Estimated by a model fitted to DFT

Calculations on a rhombohedral PdCoO$_{2}$ (0001)/trigonal BaMg$_{2}$Bi$_{2}$ (0001) junction with ML-r2SCAN+rVV10 (remark: this method failed a lab check: work of separation) yield a work of separation of 2.84 J/m².
With ML-r2SCAN+rVV10, we obtain for a CsCl-type NdCd (110)/orthorhombic perovskite NaMgF$_{3}$ (010) junction (remark: this method failed a lab check: work of separation) a work of separation of 0.73 J/m².
With ML-r2SCAN+rVV10, we obtain for a trigonal Ta$_{2}$C (0001)/cubic LaTe (100) junction a work of separation of 2 J/m².
With ML-r2SCAN+rVV10, we obtain for a MAX-phase Zr$_{2}$InN (0001)/tetragonal MnPd (001) junction a work of separation of 3.57 J/m².
Calculations on a B20 PdGa (110)/cubic Ir$_{3}$Ge$_{7}$ (110) junction with ML-r2SCAN+rVV10 yield a work of separation of 2.45 J/m².
With ML-r2SCAN+rVV10, we obtain for Pnma Cr3C(010) on Pmmn Ag3Sn(100) a work of separation of 3.38 J/m².
With ML-r2SCAN+rVV10, we obtain for an orthorhombic YGe (010)/trigonal CaCd$_{2}$P$_{2}$ (10$\bar{1}$1) junction (remark: this method failed a lab check: work of separation) a work of separation of 1.44 J/m².
With ML-r2SCAN+rVV10, we obtain for a tetragonal Ta$_{2}$Si (101)/cubic Yb (111) junction a work of separation of 2.31 J/m².
Calculations on a ZrSi2-type HfGe$_{2}$ (021)/cubic TiRu (111) junction with ML-r2SCAN+rVV10 yield a work of separation of 4.32 J/m².
Calculations on a cubic TbHg (100)/C15 YNi$_{2}$ (100) junction with ML-r2SCAN+rVV10 yield a work of separation of 3.28 J/m².
Calculations on the IrO$_{2}$ (100)/NiAl (110) interface with ML-r2SCAN+rVV10 (remark: this method has passed no lab check, and failed one on pairs that react) yield a work of separation of 3.32 J/m².
Calculations on Pt(111) on BaF2(111) (fluorite structure) with ML-r2SCAN+rVV10 (remark: this method failed a lab check: a work of adhesion's change between two substrates) yield a work of separation of 0.63 J/m².
With ML-r2SCAN+rVV10, we obtain for a tetragonal TaAs (001)/orthorhombic SrZnO$_{2}$ (001) junction (remark: this method failed a lab check: work of separation) a work of separation of 2.61 J/m².
With ML-r2SCAN+rVV10, we obtain for an orthorhombic Zr$_{2}$Se (010)/fcc Pt (111) junction a work of separation of 4.62 J/m².
Calculations on Pca21 HfO2(210) on R-3m LiCoO2(0001) with ML-r2SCAN+rVV10 yield a work of separation of 2 J/m².
With ML-r2SCAN+rVV10, we obtain for Cmcm ZrSi2(001) on Pnma IrGe(011) a work of separation of 2.6 J/m².
Calculations on a tetragonal TaP (001)/orthorhombic ZrPtGe (001) junction with ML-r2SCAN+rVV10 yield a work of separation of 4.43 J/m².
With ML-r2SCAN+rVV10, we obtain for a tetragonal Ba$_{4}$Sb$_{2}$O (001)/rhombohedral IrF$_{3}$ (10$\bar{1}$4) junction a work of separation of 2.3 J/m².
Calculations on Fd-3m LaNi2(111) on P6/mmm TiB2(0001) with ML-r2SCAN+rVV10 yield a work of separation of 4.47 J/m².
Calculations on a fcc Rh (100)/orthorhombic Pb$_{2}$OClF (010) junction with ML-r2SCAN+rVV10 (remark: this method failed a lab check: work of separation) yield a work of separation of 1.02 J/m².
With ML-r2SCAN+rVV10, we obtain for a fcc Au (100)/P-AuBr (001) junction (remark: this method failed a lab check: work of separation) a work of separation of 0.46 J/m².
Calculations on a bcc Li (111)/cubic Si (111) junction with ML-r2SCAN+rVV10 (remark: this method failed a lab check: work of separation) yield a work of separation of 2.43 J/m².
Calculations on a hexagonal LaCu$_{2}$ (10$\bar{1}$0)/hexagonal YB$_{2}$ (10$\bar{1}$0) junction with ML-r2SCAN+rVV10 yield a work of separation of 3.94 J/m².
With ML-r2SCAN+rVV10, we obtain for R-3m Ti5Al2C3(0001) on P-3m1 Rb2PtC2(10-10) (remark: this method failed a lab check: work of separation) a work of separation of 0.39 J/m².